Surrogate-model predictions

## anatase titania, silicon–lanthanum complex (Si(Ti)–La(Ti))
ML-DFT-HSE06 results
complex binding energy for La(Ti)^{••} + Si(Ti)^{×} → (La(Ti)-Si(Ti))^{••} (energy released on pairing): 0.64 eV

## C-type scandium(III) oxide, hydrogen–gallium complex (H(i)–Ga(Sc))
ML-estimated DFT-HSE06 results
complex binding energy for Fermi level at the conduction band minimum (energy released on pairing): -0.32 eV

## bixbyite indium sesquioxide (Ia-3), sodium–strontium complex (Na(i)–Sr(In))
ML-DFT-HSE06 results
remark: shallow levels aren't counted
(+1/0) charge transition level above the VBM: 0.35 eV

## aluminum nitride, oxygen–chromium complex (O(i)–Cr(i))
ML-predicted DFT-HSE06 results
complex binding energy for Cr(i)^{×} + O(i)′′ → (Cr(i)-O(i))′′ (energy released on pairing): 0.71 eV

## diamond cubic Si (Fd-3m), Pd on Si's site next to interstitial Co
surrogate DFT-HSE06 results
complex binding energy for Pd(Si)′ + Co(i)^{•} → (Pd(Si)-Co(i))^{×} (energy released on pairing): 0.97 eV

## alpha-quartz SiO2 (P3221), F on O's site next to interstitial Cu
ML-DFT-HSE06 results
complex binding energy for F(O)′ + Cu(i)^{•} → (F(O)-Cu(i))^{×} (energy released on pairing): 2.59 eV

## polar orthorhombic hafnium dioxide (Pca21), silicon–indium complex (Si(Hf)–In(Hf))
surrogate DFT-HSE06 results
complex binding energy for In(Hf)′ + Si(Hf)′ → (In(Hf)-Si(Hf))′′ (energy released on pairing): 0.12 eV

## gallium(III) nitride, vacancy–sulfur complex (V(Ga)–S(N))
ML-predicted DFT-HSE06 results
remark: shallow levels aren't counted
(0/−1) charge transition level above the VBM: 1.5 eV

## monoclinic zirconium oxide (P21/c), indium–carbon complex (In(Zr)–C(O))
ML-predicted DFT-HSE06 results
complex binding energy for Fermi level at the conduction band minimum (energy released on pairing): -0.18 eV

## MgO (Fm-3m), Na on Mg's site next to Y on Mg's site
ML-DFT-HSE06 results
complex binding energy for neutral pair from neutral constituents (energy released on pairing): 6.6 eV

## beta-Si3N4 (P63/m), Mg on Si's site next to Zr on Si's site
ML-DFT-HSE06 results
remark: shallow levels aren't counted
(+1/0) charge transition level above the VBM: 0.16 eV

## orthorhombic disilicon dinitride oxide (Cmc21), migration of the ruthenium interstitial, q=0
estimated DFT-r2SCAN results
migration barrier: 0.84 eV